Estimates for ideal, clean interfaces

tetragonal Hf2Si(001)/cubic ZrRu(100) by ML-predicted r2SCAN+rVV10 -> interface separation energy 5.83 J m⁻²
hexagonal Sc5Ge3(0001)/face-centered cubic Rh(110) by ML-predicted r2SCAN+rVV10 -> interface separation energy 5.03 J m⁻²
P4/mmm FePt(001) on R32 Ni3S2(01-12) by ML-predicted r2SCAN+rVV10 -> interface separation energy 3.65 J m⁻²
Pnma CaZrO3(100) on R-3m RbLaO2(10-14) by ML-predicted r2SCAN+rVV10 -> interface separation energy 1 J m⁻²